CaPd6In6 [Immm] | ML-r2SCAN | αs (opaque sample): 33.7 %
Ca9In9Si4Ni3W2 [P-62m] | ML-r2SCAN | αs (opaque sample): 44.3 %
YSc3Mg2 [P4/mmm] | ML-r2SCAN | αs (opaque sample): 42.0 %
O5PtZn6 [Cmmm] | ML-r2SCAN | αs (opaque sample): 69.2 %